Estimated by a model fitted to DFT

Compound & Space group & Case & Functional & Remark & Result \\
\hline
α-quartz O$_2$Si & P3$_2$21, #154 & $\mathrm{N_{i}}$–$\mathrm{S_{O}}$ complex & estimated hybrid DFT (HSE06) & - & binding energy (positive if they attract) (Fermi level at the conduction band's bottom) 0.39 eV \\
4H-CSi & - & $\mathrm{Zn_{C}}$–$\mathrm{Mg_{Si}}$ complex & ML-hybrid DFT (HSE06) & shallow levels aren't counted & transition level above valence band (-1/-2) 1.99 eV \\
wurtzite BeO & - & $\mathrm{Ge_{Be}}$–$\mathrm{C_{O}}$ complex & ML-hybrid DFT (HSE06) & shallow levels aren't counted & transition level above valence band (+2/+1) 2.12 eV \\
HfZrO4 & Pc & Al on Zr's site next to Si on Zr's site, an ordered alloy & estimated hybrid DFT (HSE06) & shallow levels aren't counted & transition level below conduction band (-1/-3) 0.35 eV \\
zinc-blende GaAs & F-43m & Mg on Ga's site next to P on Ga's site & surrogate hybrid DFT (HSE06) & shallow levels aren't counted & transition level below conduction band (+1/0) 0.25 eV \\
monoclinic HfO$_2$ & - & $\mathrm{Na_{Hf}}$–$\mathrm{Al_{Hf}}$ complex & ML-estimated hybrid DFT (HSE06) & - & binding energy (positive if they attract) (between neutral defects) 1.46 eV \\
MgO & Fm-3m & In on Mg's site next to Sc on Mg's site & ML-predicted hybrid DFT (HSE06) & - & binding energy (positive if they attract) (Fermi level at mid-gap) -0.47 eV \\
Cu2O & Pn-3m & Ta migration by the interstitial mechanism, cuprite, charge +2 & estimated hybrid DFT (HSE06) & - & migration barrier 0.87 eV \\